# ML estimates for real and hypothetical materials (not calculations)

AlSb(100) [F-43m] deposited on Bi12GeO20(100) [I23] by ML-r2SCAN+rVV10 with HSE06 band edges → VBM of the film relative to the substrate 2.4 eV